* BaYAgSe3 (space group Cmcm), La on Ba's site: ML-HSE (remark: further charges may be stable) donor level (+/0) above Ev 2.04 eV
* Li4CuAgAs2 (space group P-1), temperature: 300: ML-r2SCAN+rVV10 r2SCAN-BTE orientationally averaged lattice thermal conductivity at 300 K in the isotopically pure limit 1.68 W/m-K